Estimates, from a fitted model

For each compound: ML-estimated bulk modulus [GPa]; ML-estimated formation enthalpy [eV per atom]; ML-estimated melting temperature [kelvin]; ML-estimated Debye temperature [K]; ML-estimated highest optical phonon frequency [cm⁻¹]
Tl6GeSe10: 24.0 -0.26 676 131 278
ErBrO: 44.9 -3.28 1697 230 522
Na3SmSb2: 32.3 -0.76 1245 237 188
V4S6H4BrN: 43.3 -0.80 1068 316 1751
Cr5Si2: 175 -0.29 2023 698 431
H<sub>0.04</sub>Co<sub>0.96</sub>B: 285 -0.31 1737 730 838
Gd<sub>0.05</sub>La<sub>0.95</sub>H<sub>1.9</sub>: 63 -0.71 1452 332 1045
AgSe2: 56 -0.08 802 186 234
DySe<sub>2</sub>: 81 -1.73 1799 241 209
SnNdO: 71 -2.30 1642 243 429
Re<sub>3</sub>TiTe<sub>10</sub>Br<sub>16</sub>: 14.5 -0.46 617 123 303
HfZn3: 106 -0.29 1389 306 203
monoclinic V<sub>7</sub>Nb<sub>5</sub>O<sub>30</sub> (C2/c, monoclinic): 83 -2.54 1496 434 1008
AlMn<sub>6</sub>SiC<sub>4</sub>: 174 -0.23 1721 600 726
CuFe<sub>1.5</sub>Hg<sub>0.5</sub>S<sub>3</sub>: 68 -0.48 1172 255 368
SnCl4: 8.1 -1.07 290 135 402